ML-r²SCAN+rVV10 predicts that the (010) surface of K2CuMn2(SH)S3 [Aem2] has an IP of 3.58 eV. ML-r²SCAN gives the (10-16) surface of Mg6Ca2NiO9 [P-3m1] an IP of 4.08 eV. ML-r²SCAN predicts that the (010) face of LiGeZrFeN$_4$ [Pc] has an IP of 4.24 eV. ML-r²SCAN predicts that the (101) surface of InPO4 [I41/a] has an IP of 7.65 eV. ML-r²SCAN predicts that the (111) surface of BeAlMnS4(SH) [P21/c] has an IP of 5.82 eV. ML-r²SCAN predicts that the (100) face of Li$_4$ZrO$_4$ [Cmcm] has an IP of 5.46 eV. ML-r²SCAN gives the (100) face of CaSrCl$_4$ [C2/m] an IP of 8.04 eV. ML-r²SCAN predicts that the (130) surface of Tl3TcF7 [Cm] has an IP of 5.79 eV. ML-r²SCAN gives Ba2IrNbO6(111) surface [#225] an IP of 3.49 eV. ML-r²SCAN predicts that the (103) surface of SrCdBr4 [I41/a] has an IP of 7.09 eV. ML-r²SCAN+rVV10 predicts that the (10-14) face of ScGeS [R-3m] has an IP of 4.41 eV. ML-r²SCAN+rVV10 gives the (110) face of LiGaO$_2$ [I-42d] an IP of 6.55 eV. ML-r²SCAN predicts that the (100) surface of LiBaAgGeTe4 [I-4] has an IP of 5.21 eV. ML-r²SCAN gives the (111) face of PaB$_3$SbPO$_{12}$ [C2/c] an IP of 7.52 eV. ML-r²SCAN+rVV10 predicts that the (11-20) face of MgZnScGaS$_5$ [R3m] has an IP of 5.97 eV. ML-r²SCAN predicts that the (100) face of C$_{14}$H$_{11}$O$_4$Rb [C2/c] has an IP of 4.91 eV.